Approximate values: calculated results with some random noise added.

We report the approximate r2SCAN meta-GGA metastable (−/2−) charge transition level above the VBM for Al-site C next to O-site F (C(Al)–F(O)) in alpha-aluminum(III) oxide (#167) (remark: C_Al–F_O can rearrange into a lower defect) as about 4.47 eV.
For a system consisting of Hf-site W (W(Hf)) in o-hafnium(IV) oxide (#29) (remark: some electrons of W_Hf(-4) may be the host's own), the approximate PBE0 metastable (4−/5−) charge transition level above the VBM is 5.76 eV.
With approximate HSE06 hybrid DFT, the metastable (4+/3+) charge transition level above the VBM for C on O's site next to Ti on In's site in bixbyite In2O3 (Ia-3) is 2.44 eV.
Property: metastable (3−/4−) charge transition level above the VBM; system: O-site C next to Hf-site Si (C(O)–Si(Hf)) in ferroelectric orthorhombic hafnium(IV) oxide (remark: some electrons of C_O–Si_Hf(-4) may be the host's own); approximate r2SCAN meta-GGA value: 4.81 eV.
Note that the approximate HSE06 hybrid DFT metastable (6+/5+) charge transition level above the VBM for S on O's site next to Sn on Hf's site in monoclinic HfO2 (P21/c) (remark: the host may rearrange around S_O–Sn_Hf(+6); S_O–Sn_Hf(+6) may not be converged; a level of S_O–Sn_Hf may be missing) is about 1.6 eV.
The value we adopt for the approximate r2SCAN meta-GGA metastable (+/0) charge transition level above the VBM of C-site F next to Si-site Mg (F(C)–Mg(Si)) in 4H-carborundum is about 1.25 eV.
What does approximate HSE06 hybrid DFT give for the metastable (2+/+) charge transition level above the VBM of O-site Cl next to O-site N (Cl(O)–N(O)) in monoclinic zirconium(IV) oxide (#14) (remark: the host may rearrange around Cl_O–N_O(+2))? 2.1 eV.
Our approximate HSE06 hybrid DFT estimate of the metastable (5+/4+) charge transition level above the VBM for O-site N next to Sn-site Sb (N(O)–Sb(Sn)) in tetragonal rutile tin(IV) oxide is 0.2 eV.
Approximate PBE0 predicts the metastable (0/−) charge transition level above the VBM for Na on Zn's site next to a vacancy of Zn in wurtzite ZnO (P63mc) (remark: the host may rearrange around Na_Zn–v_Zn(0)) to be about 1.8 eV.
Going by approximate r2SCAN meta-GGA, the metastable (−/2−) charge transition level above the VBM for the O vacancy (V(O)) in wurtzite beryllium monoxide (#186) should be about 7.6 eV.
The entry for N-site As next to Ga-site C (As(N)–C(Ga)) in wurtzite gallium mononitride (#186) (remark: As_N–C_Ga(+5) may not be converged; As_N–C_Ga can rearrange into a lower defect) records the approximate r2SCAN meta-GGA metastable (5+/4+) charge transition level above the VBM as about 0.07 eV.
For Mg on Ti's site in tetragonal SrTiO3 (I4/mcm) (remark: sensitive to the host's soft mode; the perfect host can distort, which the reference lacks), we find the approximate HSE06 hybrid DFT metastable (−/2−) charge transition level above the VBM to be -0.06 eV.
